These calculated values have been blurred a little, so none is exact

{"compound": "zinc-blende CdTe", "system": "Ga_Cd-V_Cd pair", "method": "approximate HSE06", "reaction energy gain for Ga_Cd(+1) + v_Cd(0) → Ga_Cd–v_Cd(+1) [eV]": -0.06}
{"compound": "wurtzite AlN", "space_group": "P63mc", "system": "substitutional Ge on the Al sublattice next to Zn in place of one Al atom", "method": "approximate HSE06", "reaction energy gain for Ge_Al(-1) + Zn_Al(-1) → Ge_Al–Zn_Al(-2) [eV]": -0.1}
{"compound": "α-Al2O3", "system": "Ga in place of one Al atom paired with N on the O site", "method": "approximate HSE06", "thermodynamic charge transition level (0/-1) from the valence band [eV]": 3.17}
{"compound": "β-Si3N4", "space_group": "P63/m", "system": "Al substituting for Si directly beside a vacant N site", "method": "approximate HSE06", "pair binding energy (Al_Si(-1) + v_N(+1) → Al_Si–v_N(0)) [eV]": 1.12}
{"compound": "polar orthorhombic HfO2", "system": "substitutional Mg on the Hf site immediately neighbouring Sr substituting for Hf", "method": "approximate HSE06", "remark": "the host may rearrange around Mg_Hf–Sr_Hf(0); the host may rearrange around Mg_Hf–Sr_Hf(-2)", "ε(0/-2) above the valence band maximum [eV]": 1.62}
{"compound": "wurtzite GaN", "system": "H interstitial next to an extra, interstitial H atom", "method": "approximate HSE06", "binding energy with the Fermi level at the conduction band's bottom [eV]": 0.79}
{"compound": "α-quartz SiO2", "system": "B_Si-Ge_Si pair", "method": "approximate HSE06", "ε(+1/0) referenced to the valence band edge [eV]": 0.31}
{"compound": "4H-SiC", "space_group": "P63mc", "system": "B on Si's site next to interstitial C", "method": "approximate HSE06", "transition level above valence band (0/-1) [eV]": 3.08}
{"compound": "monoclinic Ga2O3", "system": "single Ga vacancy next to the Ca_Ga substitutional defect", "method": "approximate HSE06", "remark": "Ca_Ga–v_Ga(+3) can rearrange into a lower defect; the host may rearrange around Ca_Ga–v_Ga(+3); Ca_Ga–v_Ga(0) can rearrange into a lower defect; Ca_Ga–v_Ga can rearrange into a lower defect", "transition level above valence band (+3/0) [eV]": 0.55}
{"compound": "argutite (GeO2)", "system": "Si on Ge's site next to interstitial H", "method": "approximate HSE06", "binding energy (positive if they attract) (Si_Ge(0) + H_i(+1) → Si_Ge–H_i(+1)) [eV]": 0.17}
{"compound": "monoclinic ZrO2", "space_group": "P21/c", "system": "O monovacancy next to a single Cl atom replacing O", "method": "approximate HSE06", "+3/+2 thermodynamic level (from VBM) [eV]": 3.53}
{"compound": "cubic In2O3", "system": "Mo on In's site next to a vacancy of In", "method": "approximate HSE06", "fixed-charge binding energy (q = 0) [eV]": 3.76}
{"compound": "c-Si", "system": "Sn_Si-Cl_i complex", "method": "approximate HSE06", "binding energy associated with Sn_Si(0) + Cl_i(0) → Sn_Si–Cl_i(0) [eV]": 0.01}
{"compound": "diamond", "system": "Li_i [+1]", "method": "approximate r2SCAN", "long-range migration barrier (in all three dimensions) [eV]": 1.74}
{"compound": "MgO", "space_group": "Fm-3m", "system": "N substituting for O next to N in place of one O atom", "method": "approximate HSE06", "binding energy of the pair in charge state -2 [eV]": -0.16}
{"compound": "HfZrO4", "space_group": "Pc", "system": "La occupying one Hf site adjacent to substitutional W on the Hf site, an ordered alloy", "method": "approximate HSE06", "binding energy (positive if they attract) (La_Hf(0) + W_Hf(+2) → La_Hf–W_Hf(+2)) [eV]": 0.33}
{"compound": "wurtzite ZnO", "space_group": "P63mc", "system": "Ag_Zn-Cl_O pair", "method": "approximate HSE06", "pair binding energy for a Fermi level at mid-gap [eV]": 0.91}
{"compound": "zinc-blende GaAs", "space_group": "F-43m", "system": "complex of a tellurium atom occupying an arsenic site and tellurium in place of one arsenic atom", "method": "approximate HSE06", "binding energy (positive if they attract) (Fermi level at the conduction band's bottom) [eV]": -0.08}
{"compound": "bulk 2H-MoS2", "system": "1NN complex of the Cl_S substitutional defect with N at a site normally held by S", "method": "approximate HSE06", "complex binding energy for total charge -1 [eV]": -0.01}